# Output of a DFT surrogate for possibly hypothetical materials

ML-r2SCAN predicts that Cs8K7RbCr8O32 (C222_1) has a hole effective mass m_h* of 28.4 m₀.
ML-r2SCAN gives amorphous B66Ta14Hf20 (remark: a learned potential made the glass; the modulus is about 15% above a fully relaxed glass's) an E of 264 GPa.